{"compound": "LiAgAl₂S₄", "space_group": "I4̄", "method": "ML-r²SCAN", "effective mass of holes in the a–b plane [m0]": 2.96}
{"compound": "K4ICl3", "space_group": "I4/mmm", "method": "ML-r2SCAN+rVV10", "effective mass of holes in the a–b plane [m0]": 1.72}
{"compound": "Ta₂Ru₃Sn₂", "space_group": "R3m", "method": "ML-r²SCAN", "effective mass of holes in the a–b plane [m0]": 0.60}
{"compound": "Ra₄SnSe₅", "space_group": "I4", "method": "ML-r2SCAN+rVV10", "effective mass of holes in the a–b plane [m0]": 3.6}
{"compound": "Rb₃LaNp₂O₉", "space_group": "P3̄m1", "method": "ML-r²SCAN", "effective mass of holes in the a–b plane [m0]": 22.8}
{"compound": "CaMoO₄ (calcium molybdate)", "space_group": "I4₁/amd", "method": "ML-r²SCAN", "effective mass of holes in the a–b plane [m0]": 4.1}
{"compound": "Fr₂RuSe₄Cl₂", "space_group": "I4/mmm", "method": "ML-r2SCAN+rVV10", "effective mass of holes in the a–b plane [m0]": 1.60}
{"compound": "RbAcCr₂O₈", "space_group": "P3̄m1", "method": "ML-r²SCAN", "effective mass of holes in the a–b plane [m0]": 3.7}
{"compound": "FeLa₂O₄", "space_group": "I4₁/amd", "method": "ML-r2SCAN+U", "effective mass of holes in the a–b plane [m0]": 4.7}
{"compound": "BaSrCoTeO6", "space_group": "P312", "method": "ML-r2SCAN+U", "effective mass of holes in the a–b plane [m0]": 4.4}
{"compound": "AcH₂I", "space_group": "R3̄m", "method": "ML-r2SCAN+rVV10", "effective mass of holes in the a–b plane [m0]": 0.67}
{"compound": "LaSrAs₂", "space_group": "P6̄2m", "method": "ML-r2SCAN+rVV10", "effective mass of holes in the a–b plane [m0]": 1.17}